# Approximate values from a learned model for possibly hypothetical materials (not calculations)

With ML-r²SCANh, we obtain for ordered K<sub>0.8</sub>Li<sub>0.2</sub>TaO<sub>3</sub> [Pmm2] an electronic permittivity of 4.39. Calculations on a film of Fm-3m NdN(100) on P-4m2 CdZnTe<sub>2</sub>(100) [zincblende (110)], lattice match 3 with ML-r²SCAN+rVV10 with HSE06 band edges (remark: 4f levels left out) yield a valence offset (film less substrate) of 0.04 eV. With ML-LDA, we obtain for NTa<sub>2</sub>Y [P4/nmm] a bulk modulus of 178 GPa. Calculations on F<sub>6</sub>GaHgLi [P312] with ML-HSE06 yield a predicted band gap of 4.70 eV. With ML-HSE06, we obtain for the point defect B<sub>Si</sub> in O<sub>2</sub>Si [I-42d] (remark: further charges may be stable) a transition level above valence band (0/-1) of 2.10 eV. Calculations on amorphous Sr–Si–Al–O (32.7 at.% Sr, 8.9 at.% Si, 3.1 at.% Al and 55.3 at.% O) with ML-r2SCAN (remark: a learned potential made the glass) yield a predicted gap with tail states of 3.48 eV. Calculations on amorphous ZrO2 on Ga2AsP with ML-r²SCAN with hybrid band edges (remark: a learned potential made the glass; this method failed a lab check) yield an electron barrier of 1.06 eV. With ML-r2SCAN, we obtain for Al<sub>6</sub>In<sub>4</sub>Th [P-6m2] a shear modulus of 15.3 GPa.